Rough figures, taken from calculations and perturbed at random

compound; space group; case; method; remark; (+1/0) defect level above the top of the valence band [eV]
HfSiO4; I41/amd; Hf vacancy; approximate hybrid DFT (HSE06); the host may rearrange around v_Hf(+1); 1.05
wurtzite AlN; P63mc; O on N's site next to a vacancy of N; approximate hybrid DFT (HSE06); -; 3.98